Estimates for ideal, clean interfaces

Ru<sub>5</sub>Si<sub>3</sub>(100) [Pbam]/Pd<sub>4</sub>Se(100) [P-42<sub>1</sub>c] interface | estimated r²SCAN+rVV10 | ideal work of separation 3.99 J/m^2
ScPt(110) [Pm-3m]/BaAg<sub>2</sub>(112) [Imma] interface | estimated r²SCAN+rVV10 | ideal work of separation 1.57 J/m^2